monoclinic Hg3AgIn2RbTe7 (P21/c) by ML-r²SCAN → average lattice thermal conductivity κ_L at 300 K without isotope scattering (Boltzmann transport equation, r2SCAN) 0.249 W m-1 K-1